## monoclinic SrPt$_3$Sb$_2$ [C2/m]
ML-r2SCAN results
K$_0$: 108 GPa

## orthorhombic Zr$_4$In$_2$AsN [Cmmm]
ML-r2SCAN results
K$_0$: 119 GPa

## monoclinic Nd$_3$Al$_2$B$_2$ [P2/m]
ML-r2SCAN results
K$_0$: 67 GPa

## MnBeSn [Ama2]
ML-r2SCAN results
K$_0$: 71 GPa

## monoclinic La$_2$YZrP$_4$ [P2/m]
ML-r2SCAN results
K$_0$: 94 GPa

## trigonal Ti$_4$SrCo$_3$ [P$\bar{3}$]
ML-r2SCAN results
K$_0$: 76 GPa

## Cs2NaAlBi2 [Ibam]
ML-r2SCAN+rVV10 results
K$_0$: 17 GPa

## orthorhombic Y$_2$ScSbO$_7$ [Imma]
ML-r2SCAN results
K$_0$: 182 GPa

## hexagonal Sc$_{22}$Fe$_3$Sb$_8$AsP [P$\bar{6}$2m]
ML-r2SCAN results
K$_0$: 80 GPa

## orthorhombic Ca$_2$Zr$_4$CrIr$_2$Pt$_2$ [Imm2]
ML-r2SCAN results
K$_0$: 116 GPa

## CaCu2AuRe4O12 [P3m1]
ML-r2SCAN+U results
K$_0$: 217 GPa

## monoclinic La$_3$ONSe$_2$ [C2/m]
ML-r2SCAN results
K$_0$: 62 GPa

## hexagonal SrCuCoAl$_3$ [P$\bar{6}$m2]
ML-PBEsol results
K$_0$: 84 GPa

## orthorhombic Be$_5$TiN$_4$ [Pnnm]
ML-r2SCAN results
K$_0$: 231 GPa

## Ba14Sr3Ca2Ga9Pd15 [Cmcm]
ML-r2SCAN results
K$_0$: 33 GPa

## orthorhombic LaMg$_{18}$Co$_5$Pt$_3$ [Fmmm]
ML-r2SCAN results
K$_0$: 65 GPa